Estimates, from a fitted model

# ML-estimated highest phonon frequency [cm⁻¹]; ML-estimated compression modulus [gigapascals]; ML-estimated thermal conductivity κ [W/(m K)]
Ca$_{6}$Gd$_{2}$O$_{17}$Sn$_{4}$ is 685, 145, 2.65
BaFe$_{0.31}$Ru$_{0.69}$O$_{3}$ is 719, 124, 1.89
IrSe$_{9}$Si$_{3}$Sr is 498, 32.4, 0.98
Na$_{6}$Cu$_{0.05}$Mn$_{0.95}$Cl$_{8}$ is 234, 24.8, 1.61
RbAlS2O8 is 1256, 33.2, 2.57
Cs$_{2}$CoS$_{0.05}$Se$_{1.95}$ is 292, 18.8, 0.79
BaHfTe$_{3}$ is 190, 43.3, 0.55
Ba2MgN2 is 585, 49.4, 1.48
Ba$_{2}$F$_{6}$Mg [I4/mmm, no. 139] is 483, 63, 2.46
Cl$_{5}$P is 608, 7.5, 1.23
SrNi$_{2}$As$_{1.25}$Sb$_{0.75}$ is 235, 59, 16.4
GaMgOP is 565, 97, 10.9
Bi$_{2}$CaNiO$_{5}$ is 699, 65, 1.64
Ho$_{15}$NdS$_{24}$ is 341, 82, 1.53
Co$_{0.9}$Cu$_{0.1}$Rh$_{2}$O$_{4}$ is 640, 192, 7.3
As$_{2}$MnSe$_{4}$ is 278, 25.8, 2.29
CaFe$_{2}$Se$_{4}$ is 290, 32.2, 2.24
H₄BrO₄F is 2719, 14.8, 1.02
CoIn$_{2}$RbS$_{6}$Sb is 372, 26.6, 0.80
Nd2EuNbO7 is 791, 141, 1.29
Ga$_{1.9}$B$_{0.1}$O$_{3}$ is 990, 169, 5.3
CLiOSe is 1711, 22.5, 2.46
ClISr is 187, 30.7, 0.84
Ta$_{0.985}$S$_{1.84}$O$_{0.16}$ [P-3m1, no. 164] is 504, 58, 6.4
Cl$_{6}$STl$_{2}$ is 404, 20.2, 0.62
CsVH$_{3}$C$_{4}$S$_{4}$ is 2664, 14.5, 1.58
Sr$_{1.8}$Ba$_{0.2}$Ga$_{0.74}$Ni$_{0.25}$Te$_{0.9}$O$_{6}$ is 781, 143, 1.88
Hf$_{2}$O$_{7}$Tm$_{2}$ is 802, 174, 1.81
LuZn$_{13}$ is 241, 88, 49.8
F$_{6}$Rb$_{2}$Sn is 563, 23.5, 2.34
Rb$_{0.1}$K$_{0.9}$S$_{2}$ is 500, 15.1, 0.93
Ag$_{2}$O$_{7}$Sb$_{4}$ is 659, 34.6, 1.24